amorphous As18Te55In27 was studied in ML-r2SCAN with HSE06's shift (remark: a learned potential made the glass; this method failed a lab check), where its estimated E_Tauc equals 0.83 eV.

Within ML-r2SCAN with HSE06's shift, amorphous La90Zr10 oxynitride with 30% N (remark: a learned potential made the glass; this method failed a lab check) is found to have an estimated E_Tauc of 2.95 eV.